Surrogate-model predictions

compound, functional, remark, work of separation [J/m2]
cubic Co2MnSi(111)/rhombohedral NaYS2(0001) junction, ML-r²SCAN+rVV10, this method failed a lab check: work of separation, 1
A15 Nb3Au(100)/orthorhombic BaI2(100) junction, ML-r²SCAN+rVV10, this method failed a lab check: work of separation, 1
trigonal HfS2(0001)/wurtz-stannite Cu2MgSiS4(010) junction, ML-r²SCAN+rVV10, -, 0.3
Au(001)/Si-ended V3Si(111) (A15 structure), ML-r²SCAN+rVV10, "this method has passed no lab check, and failed one on pairs that react", 3.3
TaN(10-11) [P-62m]/hexagonal Hf5Si3(10-10) junction, ML-r²SCAN+rVV10, -, 3.8
I41/amd YSi2(101) on Fddd TiSi2(111), ML-r²SCAN+rVV10, -, 2
L21 Co2FeSi(100)/rhombohedral Th3N4(0001) junction, ML-r²SCAN+rVV10, this method failed a lab check: work of separation, 2.6
cubic TmAu(110)/fcc Pt(111) junction, ML-r²SCAN+rVV10, -, 4.4
antiperovskite Ti3AlC(110)/monoclinic Ta6S(001) junction, ML-r²SCAN+rVV10, -, 4.9
P-3m1 SiTe2(01-11) on I41/amd Sn(100), ML-r²SCAN+rVV10, -, 0.6
bcc Mo(110)/orthorhombic CsS(010) junction, ML-r²SCAN+rVV10, this method failed a lab check: work of separation, 1.4
Cmcm TlI(010) on P-421m AgYTe2(101), ML-r²SCAN+rVV10, -, 0.4
P63/mmc Tc(0001) on P63/mmc PtSb(10-10), ML-r²SCAN+rVV10, -, 2.4
cubic CsBr(100)/orthorhombic AlO2H(100) junction, ML-r²SCAN+rVV10, -, 0.4
P21/c TaON(11-1) on P-3m1 SnS2(0001), ML-r²SCAN+rVV10, -, 0.3
face-centered cubic Ag(111)/orthorhombic LaGaO3(110) junction, ML-r²SCAN+rVV10, this method failed a lab check: work of separation, 0.6
cubic ScSb(100)/cubic Ti2C(100) junction, ML-r²SCAN+rVV10, -, 2.4
perovskite Ti3AlN(110)/hcp Os(0001) junction, ML-r²SCAN+rVV10, -, 5.2
tetragonal Sr2TiO4(001)/tetragonal AlInAs2(001) [zincblende (100)] junction, ML-r²SCAN+rVV10, -, 0.8
tetragonal Ti5Se4(100)/trigonal NiTe2(0001) junction, ML-r²SCAN+rVV10, -, 0.5
hexagonal Dy(0001)/wurtzite-derived Mg2PN3(100) junction, ML-r²SCAN+rVV10, this method failed a lab check: work of separation, 1.8
Fm-3m TiN(100) on Pm-3m BaSnO3(110), ML-r²SCAN+rVV10, this method failed a lab check: work of separation, 2.3
F-43m InSb(110) on F-43m ScPtSb(100), ML-r²SCAN+rVV10, -, 1.1
hexagonal Pt2B(10-10)/tetragonal Pd4S(100) junction, ML-r²SCAN+rVV10, -, 3.6
monoclinic LaTaO4(001)/cubic ZnSe(110) junction, ML-r²SCAN+rVV10, -, 0.9
cubic CoSi2(110)/orthorhombic Ca3SiO(100) junction, ML-r²SCAN+rVV10, this method failed a lab check: work of separation, 1.6
tetragonal Ti5Te4(110)/cubic ScPt3(100) junction, ML-r²SCAN+rVV10, -, 2.3
tetragonal NbP(001)/orthorhombic Cu3Sn(100) junction, ML-r²SCAN+rVV10, -, 3.5
tetragonal TaMoN(001)/tetragonal BiOF(001) junction, ML-r²SCAN+rVV10, this method failed a lab check: work of separation, 1
P-3m1 SrMg2N2(10-11) on Fm-3m MnS(100), ML-r²SCAN+rVV10, -, 1.1
hexagonal NbN(10-10)/orthorhombic Sr2In2O5(100) junction, ML-r²SCAN+rVV10, this method failed a lab check: work of separation, 1.7
rhombohedral Y2C(0001)/C15 PrMg2(111) junction, ML-r²SCAN+rVV10, -, 1.8